(131) SrMnF₄ surface (space group No. 36) | ML-r2SCAN+rVV10 | ionization potential (IP): 4.81 eV
Ag₈Cu₈Fe₈Sn₇MnSe₃₂ (space group No. 82) | ML-r2SCAN+rVV10 | ΔH_f: -0.32 eV per atom
Ge/In0.125Al0.3125Ga0.5625P0.875Sb0.125 on Si(001) | ML-HSE06 + spin-orbit coupling (remark: this method failed a lab check) | valence band step from In₀.₁₂₅Al₀.₃₁₂₅Ga₀.₅₆₂₅P₀.₈₇₅Sb₀.₁₂₅ to Ge: 0.92 eV
amorphous HfSiO₄–largely disordered Tl interface | ML-r2SCAN (remark: a learned potential made the glass; this method failed a lab check) | effective metal work function: 4.01 eV
NaCo₂O₄ (space group No. 166) | ML-r2SCAN | free-carrier plasma frequency: 1.61 eV
CrZrPO₆ (space group No. 163) | ML-r2SCAN+U | K_0: 220 GPa
GaSb₀.₀₆₂₅As₀.₉₃₇₅/ZnSe₀.₈₁₂₅S₀.₁₈₇₅ interface grown on Ge(110) | ML-HSE06 + spin-orbit coupling (remark: this method failed a lab check) | conduction band step from GaAs₀.₉₃₇₅Sb₀.₀₆₂₅ to ZnS₀.₁₈₇₅Se₀.₈₁₂₅: 0.06 eV
zinc (Zn) (space group No. 225), Pt as a dilute alloying solute | ML-r2SCAN | enthalpy of solution from the pure element: -1.16 eV
BaZr6Si2 (space group C2/m) | ML-r2SCAN | G-modulus: 35.8 GPa
YTa3O9 (space group P21/m), O on Ta's site | ML-r2SCAN with HSE06 band edges (remark: further charges may be stable) | (-/0) CTL above the VBM: 2.02 eV
(011) Hf₂ON₂ surface (space group No. 14) | ML-r2SCAN | γ_surf: 1.69 J/m2
HfTaNi₂Al₂ (space group No. 36) | ML-r2SCAN | free-carrier plasma frequency: 2.61 eV
I4/mmm Ba2PbO4(110) on R-3 MgPdF6(21-3-2) | ML-r2SCAN+rVV10 with HSE06 band edges | valence band step from MgPdF₆ to Ba₂PbO₄: 2.82 eV
Ag₂Zn₃O₄ (space group No. 47) | ML-HSE06 | predicted E_g: 1.06 eV
HfSiAlOxNy glass (Hf:Si:Al = 55:31:14, O:N = 67:33) | ML-r2SCAN+rVV10 (remark: a learned potential made the glass) | Young modulus: 149 GPa
Y2MgPtO6 (space group P21/c), Y on Pt's site, in the growth that favours it most | ML-r2SCAN with HSE06 band edges (remark: further charges may be stable) | energy of defect formation with the Fermi level at the gap centre: 1.01 eV